Approximate values from a learned model for materials that may not exist (not simulated directly).

| Compound | Space group | Case | Theory | Result |
|---|---|---|---|---|
| Ti8BC3N4 | Pmn21 | (110) surface | an ML model of the study of adsorption in HSE06+D4 (starting from r2SCAN's structures) | energy of adsorption of OH from the D4-corrected HSE06 hybrid functional -1.37 eV |
| hexagonal BaGeSb | P-6m2 | (11-22)-oriented surface | ML-r2SCAN | E_ads(C) from r2SCAN 3.90 eV |
| rhombohedral Mo15Se19 | R-3c | (01-15)-oriented surface | ML-RPBE | hydrogen adsorption energy calculated with the RPBE functional 0.23 eV |
| Y2Co2Ag | Cmmm | (001) surface | an ML model of the study of adsorption in HSE06 (starting from r2SCAN's structures) | E_ad of H using HSE06 -0.88 eV |